## BiV3O6 (P4/mnc)
ML-HSE results
electronic permittivity: 6.44